# Approximate values from a learned model (not first-principles results)

UPaLi₂O₆ [No. 148] / ML-r2SCAN / G-modulus 55 GPa
BaZn2(VO4)2 [P21/c], Ni on Zn's site / ML-r2SCAN with HSE06 band edges (remark: further charges may be stable) / acceptor ionization energy (0/-1) 4.35 eV